ML estimates (not first-principles results).

ML-r²SCAN+rVV10 with HSE06 band edges predicts that Mg₂GeO₄ (110) (Fd3̄m) with a Pt (100) (Fm3̄m) overlayer (remark: this method failed a lab check) has an electron barrier of 2.16 eV.

ML-r²SCAN+rVV10 with HSE06 band edges gives GeO₂ (101) (P4₁2₁2) with a TaSb₂ (001) (C2/m) overlayer (remark: this method failed a lab check) an electron barrier of 0.93 eV.

ML-r²SCAN+rVV10 with HSE06 band edges gives Ba₄Ta₂O₉ (0001) (P6₃/m) with a HfN (100) (Fm3̄m) overlayer (remark: this method failed a lab check) an electron barrier of 2.80 eV.

ML-r²SCAN+rVV10 with HSE06 band edges predicts that Fm-3m TiN(100) on P4/nmm LiOH(001) (remark: this method failed a lab check) has an electron barrier of 1.36 eV.

ML-r²SCAN+rVV10 with HSE06 band edges gives InOF (101) (Fddd) with an Ag (100) (Fm3̄m) overlayer (remark: this method failed a lab check) an electron barrier of -0.05 eV.

ML-r²SCAN+rVV10 with HSE06 band edges predicts that SiO₂ (001) (I4̄2d) with a Pt (100) (Fm3̄m) overlayer, coincidence cell 3 (remark: this method failed a lab check) has an electron barrier of 4.14 eV.

ML-r²SCAN+rVV10 with HSE06 band edges predicts that Pm-3m TiRe(111) on P42/mnm SnO2(101), fit 2 (remark: this method failed a lab check) has an electron barrier of -0.25 eV.

ML-r²SCAN+rVV10 with HSE06 band edges predicts that P63/mmc AuSn(10-11) on R3m ZrCl2(0001) (remark: this method failed a lab check) has an electron barrier of 0.98 eV.